{"compound": "Cu₃Ag₂Sb₅", "space_group": "R-3m", "system": "single Sb ↔ Cu site swap, charge: 0", "method": "ML-DFT (r2SCAN)", "energy to exchange two nearby atoms [eV]": 1.17}
{"compound": "Sr₂PdO₄", "space_group": "I4/mmm", "method": "ML-DFT (r2SCAN)", "shear modulus [GPa]": 66}
{"compound": "Hg5TePd6Se2", "space_group": "I4/m", "method": "ML-hybrid DFT (HSE06)", "predicted band gap [eV]": 0.00}
{"compound": "Ge₂SiS₆", "space_group": "Pna2₁", "system": "(0 1 0)-oriented surface, from the bulk band edges", "method": "ML-r2SCAN+rVV10", "ionization energy [eV]": 6.81}
{"compound": "NpOS", "space_group": "P4/nmm", "system": "(1 1 2)-oriented surface", "method": "ML-DFT (r2SCAN)", "surface energy [J/m²]": 0.95}
{"compound": "ordered Mg₂Al₀.₂₅Ga₀.₇₅AgS₄", "space_group": "I-42m", "system": "Va_Mg migration, ion charge: 1, path: the easiest", "method": "ML-r2SCAN on a learned potential's paths", "migration barrier [eV]": 0.80}
{"compound": "BGaO₃", "space_group": "P-1", "method": "ML-r2SCAN+U", "electron effective mass [electron masses]": 0.50}
{"compound": "a-Hf₀.₈Ga₀.₂O₁.₉/Si interface", "method": "ML-r2SCAN with hybrid band edges", "remark": "a learned potential made the glass; this method failed a lab check", "electron barrier [eV]": 1.33}
{"compound": "YbIn(110)/ZnSe(110) interface", "method": "ML-r2SCAN+rVV10 with HSE06 band edges", "remark": "this method failed a lab check", "electron barrier [eV]": 0.55}
{"compound": "ScFeBi₂O₆", "space_group": "P-1", "method": "ML-hybrid DFT (HSE06)", "electronic permittivity": 5.66}
{"compound": "Zr2TiTe4", "space_group": "C2/m", "method": "ML-r2SCAN+rVV10", "plasma frequency [eV]": 1.88}
{"compound": "Zr₄BN₃", "space_group": "P4/mmm", "method": "ML-DFT (r2SCAN)", "predicted band gap [eV]": 0.00}
{"compound": "La3Ag2Au", "space_group": "P4/mmm", "method": "ML-DFT (r2SCAN)", "formation energy [eV per atom]": -0.45}
{"compound": "Sc₃CTeF", "space_group": "P2₁/m", "method": "ML-DFT (r2SCAN)", "formation energy [eV per atom]": -1.68}
{"compound": "K2Na3Lu5F20", "space_group": "P-1", "method": "ML-HSE06, on the structure from r2SCAN0", "electronic permittivity in HSE06": 2.12}
{"compound": "NbCr₄Sb₃Se", "space_group": "Cmmm", "system": "(0 0 1)-oriented surface", "method": "ML-RPBE", "adsorption energy of H by RPBE [eV]": -0.22}